Surrogate-model predictions

* LaAlO3, Sn(i)(+4), rhombohedral: ML-estimated r2SCAN rate-limiting migration barrier 2.21 eV
* SiC in F-43m, O_Si + V_Si complex [-1], 3C: estimated r2SCAN diffusion barrier 4.9 eV
* ZnTe, Si(Te) diffusing via V(Te), q = +2, zinc-blende: ML-r2SCAN long-range migration barrier 1.44 eV
* zinc-blende GaAs, interstitial O atoms in charge state 0: ML-estimated r2SCAN migration barrier 1.91 eV
* garnet Y3Al5O12, Zr in interstitial configuration with charge +4: estimated r2SCAN migration energy 1.62 eV
* SiO2 in P3221, H_int^-1, α-quartz: ML-HSE06 activation energy for migration 0.72 eV
* BAs, interstitial Au in charge state -1, zinc-blende: ML-predicted HSE06 hopping barrier for long-range diffusion 1.35 eV
* C in Fd-3m, interstitial Pt diffusion, diamond-cubic, charge +2: ML-r2SCAN kinetic barrier to long-range diffusion 3.46 eV
* ZrSiO4, +1 state of As_i, zircon-type: surrogate HSE06 long-range migration barrier 0.63 eV
* Cu2O in Pn-3m, migration of interstitial Re, cuprite, charge +1: ML-estimated r2SCAN migration barrier 1.06 eV
* GaP in F-43m, N_P + V_P complex, q = +1, zinc-blende: ML-predicted HSE06 migration energy 2.82 eV
* silicon, mobile interstitial Y [+3]: surrogate r2SCAN activation energy for migration 1.44 eV
* zinc-blende CdTe, Br on interstitial sites with charge -1: ML-estimated r2SCAN long-range migration barrier 0.81 eV
* zinc-blende ZnS, Pd on interstitial sites in charge state +3: ML-HSE06 energy barrier for diffusion (excluding formation) 0.87 eV
* α-Al2O3, substitutional Nb on the Al sublattice diffusing with a Al vacancy [-1]: estimated HSE06 rate-limiting migration barrier 2.73 eV
* AlN, Cl on the N site paired with a N vacancy with charge +3, wurtzite: surrogate HSE06 energy barrier for diffusion (excluding formation) 4.51 eV
* TiO2, F_O–V_O pair, q = +1, anatase: estimated HSE06 kinetic barrier to long-range diffusion 2.44 eV
* TiSi2 in Fddd, Ti-site B with an adjacent Ti vacancy, C54: ML-r2SCAN migration energy 3.19 eV
* In2O3 in Ia-3, +2 state of the Ge interstitial, bixbyite: surrogate r2SCAN activation energy for migration 1.29 eV
* germanium, Ta in interstitial configuration, q = +2: ML-predicted HSE06 migration enthalpy 1.68 eV
* HfO2 in Pca21, In migration by the interstitial mechanism, polar orthorhombic, charge +1: surrogate r2SCAN migration energy 1.63 eV
* zinc-blende GaSb, interstitial Ru atom [+2]: surrogate r2SCAN migration enthalpy 1.01 eV
* hexagonal La2O3, interstitially diffusing Pd in the +3 charge state: estimated r2SCAN kinetic barrier to long-range diffusion 1.59 eV
* GeO2 in P42/mnm, arsenic migration by the interstitial mechanism, rutile, charge +1: surrogate r2SCAN energy barrier for diffusion (excluding formation) 0.79 eV
* HfSiO4, 0 state of S atom at an interstitial site, zircon-type: ML-HSE06 migration barrier 0.53 eV
* ZrN in Fm-3m, vacancy-mediated indium diffusion, rock-salt, on Zr's site, paired with a vacancy of Zr: ML-predicted r2SCAN activation energy for migration 3.87 eV
* AlAs in F-43m, Mo migration by the vacancy mechanism, zinc-blende, on Al's site, paired with a vacancy of Al, charge 0: ML-predicted HSE06 migration barrier 2.19 eV
* wurtzite GaN, Lu on the Ga site paired with a Ga vacancy in charge state -3: ML-estimated HSE06 activation energy for migration 2.5 eV
* SrTiO3, P on the O site paired with a O vacancy, q = +1, tetragonal: ML-predicted HSE06 migration enthalpy 1.32 eV
* InP, interstitial N with charge -1, zinc-blende: estimated r2SCAN migration barrier 1.52 eV
* SnO2, I_i in charge state +1, rutile: estimated r2SCAN hopping barrier for long-range diffusion 0.67 eV
* Si3N4, interstitial Sr atom [+2], β-phase: ML-estimated r2SCAN migration barrier 0.2 eV